Estimated by a model fitted to DFT

{"compound": "F-43m AlP(111)A on P-3m1 MgBr2(0001)", "method": "ML-r2SCAN+rVV10", "work of separation [J/m²]": 0.29}
{"compound": "P3̄m1 NiTe₂(0001)/P3̄1c Ti₃O(0001) junction", "method": "ML-r2SCAN+rVV10", "work of separation [J/m²]": 2.75}
{"compound": "Im3̄m W(110)/F4̄3m GaAs(111)A junction", "method": "ML-r2SCAN+rVV10", "remark": "this method failed a lab check: work of separation", "work of separation [J/m²]": 2.69}
{"compound": "Im-3m W(100) on R-3m Sb(0001)", "method": "ML-r2SCAN+rVV10", "work of separation [J/m²]": 2.77}